compound & theory & remark & separation work [J/m^2] \\
\hline
Na(110) on top of CrB-structured TaB(101) & ML-r²SCAN+rVV10 & this method failed a lab check & 1.33 \\